Learned estimates of DFT results for real and hypothetical materials:

When CaLa2Sr [#123] is calculated with ML-r²SCAN, the formation energy is 0.1 eV per atom.
We ran ML-r²SCAN on orthorhombic Ni10Zr7 [#64] and found that its formation energy is -0.4 eV per atom.